Neural-network predictions for materials that may not exist (not first-principles results)

formula, theory, remark, cation coordination number (mean)
amorphous Si44Ba42Sr14 oxide, ML-r²SCAN+rVV10, a learned potential made the glass, 5.75